{"formula": "NbPd3 on GaN(0001)", "xc": "ML-r²SCAN with HSE06 band edges", "remark": "this method failed a lab check", "electron barrier [eV]": 1.04}
{"formula": "Pd on a ZnO(000-1) substrate", "xc": "ML-r²SCAN with HSE06 band edges", "remark": "this method failed a lab check", "electron barrier [eV]": 0.64}
{"formula": "Ni₃B on a β-Ga₂O₃(-201) substrate", "xc": "ML-r²SCAN with HSE06 band edges", "remark": "this method failed a lab check", "electron barrier [eV]": 0.28}
{"formula": "PdPb₂ on a diamond(110) substrate", "xc": "ML-r²SCAN with HSE06 band edges", "remark": "this method failed a lab check", "electron barrier [eV]": 3.97}